Estimates, from a fitted model

# ML-estimated formation enthalpy [eV/atom]; ML-estimated characteristic Debye temperature [K]; ML-estimated bulk modulus [gigapascals]; ML-estimated thermal conductivity κ [W/(m K)]
Mg3Al2Sn3 | -0.15, 277, 47.2, 23
Si4 Ti15 | -0.45, 467, 124, 12
Ba3 Bi4 O9 | -1.97, 216, 40.7, 1.4
SbBr4 | -0.54, 111, 9.5, 0.64
B1 Sn1 | 0.05, 380, 98, 39
Zn0.18Mn0.82O | -1.97, 488, 144, 5.1
Cd2 Dy1 | -0.38, 219, 62, 25
Sc6InNi3S10 | -1.65, 374, 86, 1.8
Gd2 Te7 Ti2 [Fd-3m] | -1.15, 186, 42.1, 0.70
Li1 N1 Sr1 | -0.60, 372, 60, 3.4
Ir3 Pb7 | -0.01, 167, 97, 3.7
La4 O7 S6 Sb2 Sr4 | -2.67, 274, 65, 1.4
Ba5TiNb6O22 | -3.16, 395, 111, 1.2
Cs2 F6 Os1 | -2.51, 166, 19.6, 1.1
Sr3N2 [Ia-3] | -0.69, 287, 61, 2.5
CaZr3 | -0.02, 272, 60, 16
Se1 Zn4 | -0.27, 254, 54, 7.7
NbAl1.5Cu0.5 | -0.46, 530, 158, 31
Cu0.92Co1.32Ni0.75S4 | -0.47, 355, 106, 4.5
H1 La1 | -0.58, 263, 51, 27
V2Fe2CoBi2O12 | -1.82, 349, 83, 1.9
Br6 Cd1 Cs4 | -1.86, 114, 12.2, 0.39
C2 Ce1 Pd1 | -0.37, 328, 122, 5.8
O7 Yb2 Zr2 | -3.76, 506, 182, 2.5